amorphous Ga62Ge27Al11 oxide by ML-r2SCAN (remark: a learned potential made the glass) -> static relative permittivity 10.2